C10H11F3O2S (space group #4) by ML-r²SCAN+rVV10 shifted to the HSE06 gap => onset of direct absorption at 1 per μm 4.9 eV
Mn6H8Cl2N2Pt (space group #13) by ML-r²SCAN+rVV10 shifted to the HSE06 gap => onset of direct absorption at 1 per μm 3.1 eV
C18H18BaSn (space group #2) by ML-r²SCAN+rVV10 shifted to the HSE06 gap => onset of direct absorption at 1 per μm 4.6 eV
Ba5VHg2BiMo2O17 (space group #225) by ML-r²SCAN shifted to the HSE06 gap => onset of direct absorption at 1 per μm 2.6 eV
Ba3TaF11 (space group #63) by ML-r²SCAN+rVV10 shifted to the HSE06 gap => onset of direct absorption at 1 per μm 7.8 eV
Fr2SrCdAt6 (space group #14) by ML-r²SCAN+rVV10 shifted to the HSE06 gap => onset of direct absorption at 1 per μm 2.7 eV
CaPbBi2O6 (space group #2) by ML-r²SCAN shifted to the HSE06 gap => onset of direct absorption at 1 per μm 3.2 eV
C18H12WN3O2 (space group #2) by ML-r²SCAN+rVV10 shifted to the HSE06 gap => onset of direct absorption at 1 per μm 1.7 eV
BaFeC4O10 (space group #166) by ML-r²SCAN+U shifted to the HSE06 gap => onset of direct absorption at 1 per μm 4.7 eV
RbLa2VO4 (space group #42) by ML-r²SCAN+U shifted to the HSE06 gap => onset of direct absorption at 1 per μm 1.3 eV
SrAg2(CO3)2 (space group P-3) by ML-r²SCAN+rVV10 shifted to the HSE06 gap => onset of direct absorption at 1 per μm 4.8 eV
N22H22Cl2S2 (space group P-1) by ML-r²SCAN+rVV10 shifted to the HSE06 gap => onset of direct absorption at 1 per μm 5.4 eV